# Machine-learning estimates for known or invented materials

Crystal; Space group; System; Theory; Result
GaCo2FeN; P4/mmm; (112) face; ML-RPBE; adsorption energy of H by RPBE -0.5 eV
OsSi15C16; Cm; -; ML-r²SCAN; estimated band gap 1.0 eV
Cu3ScS3; R-3; -; ML-r²SCAN; bulk modulus 89 GPa
Ta2Li2OSF8; P4/n; -; ML-r2SCANh; energy of formation -3.2 eV/atom